Formula; Symmetry; Method; Bulk modulus [GPa]
Zn3PoO6; R3; ML-r2SCAN; 156
Rb₃BaIn₂Hf₂SbO₁₂; P3m1; ML-r2SCAN; 143
NbMn₄Ga; F-43m; ML-PBEsol; 244
Ir5Sn7; I4mm; ML-r2SCAN; 150